Machine-learning estimates, not calculations

{"compound": "tetragonal Mo5Si3(100)/Ruddlesden-Popper Ba2ZrS4(001) stack", "method": "ML-predicted r²SCAN+rVV10", "remark": "this method failed a lab check: work of separation", "work of interfacial separation [J m⁻²]": 1.77}
{"compound": "tetragonal MoO2(100)/cubic LaRu2(110) stack", "method": "ML-predicted r²SCAN+rVV10", "work of interfacial separation [J m⁻²]": 2.46}
{"compound": "perovskite KMgH3(110)/α-CdP2(100) stack", "method": "ML-predicted r²SCAN+rVV10", "work of interfacial separation [J m⁻²]": 0.81}
{"compound": "R-3m Ca2AsI(10-14) on F-43m ScNiBi(100)", "method": "ML-predicted r²SCAN+rVV10", "work of interfacial separation [J m⁻²]": 1.44}
{"compound": "tetragonal TiSb2(101)/hexagonal Nb3Te4(10-10) stack", "method": "ML-predicted r²SCAN+rVV10", "work of interfacial separation [J m⁻²]": 1.28}
{"compound": "trigonal SrSb2O6(10-12)/tetragonal SnO(001) stack", "method": "ML-predicted r²SCAN+rVV10", "work of interfacial separation [J m⁻²]": 0.74}
{"compound": "hexagonal Mg(0001)/C40 TaGe2(0001) stack", "method": "ML-predicted r²SCAN+rVV10", "work of interfacial separation [J m⁻²]": 1.96}
{"compound": "Pm-3m TbMg(100) on P63/mmc Hf(10-10)", "method": "ML-predicted r²SCAN+rVV10", "work of interfacial separation [J m⁻²]": 2.69}
{"compound": "cubic SrHg(110)/orthorhombic Y4C5(100) stack", "method": "ML-predicted r²SCAN+rVV10", "work of interfacial separation [J m⁻²]": 1.2}
{"compound": "zinc-blende AlSb(100)/marcasite-type OsSb2(010) stack", "method": "ML-predicted r²SCAN+rVV10", "work of interfacial separation [J m⁻²]": 1.5}
{"compound": "hexagonal Ru7B3(10-10)/tetragonal TaAs(001) stack", "method": "ML-predicted r²SCAN+rVV10", "work of interfacial separation [J m⁻²]": 5.48}
{"compound": "tetragonal ZrO2(100)/cubic BaO(100) stack", "method": "ML-predicted r²SCAN+rVV10", "work of interfacial separation [J m⁻²]": 1.04}